Estimates, from a fitted model

Table. ML-estimated band-gap energy [electron-volts].
AgSb0.9As0.1PbS3 is 1.67
Na$_3$Nd$_3$Al$_{13}$InS$_{27}$ is 3.04
Na$_5$Ge$_2$PS$_9$ is 3.07
HgCu$_2$(PTe$_3$)$_2$ is 0.79
Rb$_2$Cd$_3$(Ho$_4$O$_7$)$_4$ is 4.71
Bi0.94Sb0.06Cl3 is 3.24
YSeB$_{0.9}$Fe$_{0.1}$O$_2$ is 2.58
SmSc0.85Sb0.15O3 is 4.57
Cd3As1.5P0.5 (space group P42/nmc) is 0.14
BaTe$_4$Se$_9$ is 1.20
cerium indium gallium sulfide (CeIn$_{1.5}$Ga$_{1.5}$S$_6$) is 1.97
scandium holmium oxide (Sc$_{0.3}$Ho$_{1.7}$O$_3$) is 5.58
Na$_{0.8}$K$_{0.2}$AsSe$_2$ is 1.92
strontium thallium tin selenide (SrTl$_2$SnSe$_4$) is 1.42
TlSb$_{0.9}$Bi$_{0.1}$Te$_3$ is 0.35
Ga$_3$GeTe$_3$ (space group R-3m) is 1.14
Cs$_{3.6}$Li$_{0.4}$HgSe$_4$HO$_{0.5}$ (space group P2$_1$/c) is 1.69
rubidium copper bromide (Rb$_3$CuBr$_5$) is 1.78
Ag$_2$MnTeS$_6$ is 1.55
PRuSe is 1.10
La$_2$ScSe$_7$Ta is 0.67
Nd$_{0.7}$Sb$_{7.3}$Te$_9$ is 0.36
barium lutetium rhodium oxide (Ba$_3$LuRhO$_6$) is 2.36
CSb$_3$N$_2$Br$_{13}$ is 2.69
Zr$_{1.86}$CuSe$_{0.8}$S$_{3.2}$ is 1.10
Pb0.56Ba0.44O is 2.71
Sr2MnSi1.8Ge0.2O7 (space group P-421m) is 4.59
Li2ZnSnSe3.76S0.24 is 1.98
sodium calcium tantalum oxide (NaCaTaO$_4$) is 5.02
Zr$_{0.38}$Ta$_{1.62}$N$_{3.03}$O$_{0.12}$ is 1.56
Mg$_4$SiSb$_2$P$_2$ is 1.34
K$_2$Na$_7$Dy$_2$BiCl$_{18}$ is 4.05